These calculated values have been blurred a little, so none is exact

{"formula": "rutile TiO2", "sg": "P42/mnm", "case": "Ga on Ti's site next to Nb on Ti's site", "xc": "approximate HSE06", "remark": "sensitive to the host's soft mode", "transition level below conduction band (0/-1) [eV]": 0.46}